Predictions of a model fitted to DFT

- ordered Hf0.75Zr0.25 (No. 25): ML-r²SCAN rigidity modulus 57 GPa
- Ho5YTe5 (C2/m): ML-r²SCAN+rVV10 E_f -1.45 eV/atom
- TcSbO2F8 (No. 14): ML-HSE estimated bandgap 4.95 eV
- LiErTe2 (No. 113): ML-r²SCAN+rVV10 rigidity modulus 24.7 GPa
- Sn3AsS6 (No. 6): ML-r²SCAN estimated bandgap 0.00 eV
- Au4In (No. 74): ML-r²SCAN ρ(300 K) 10.9 μΩ-cm
- LuBa/a-HfSiO4 gate stack: ML-r²SCAN (remark: a learned potential made the glass) unrelaxed W_sep 2.62 J/m²
- H25C9N6ClO7 (P-1), (01-1) surface, from the bulk band edges: ML-HSE IP 6.70 eV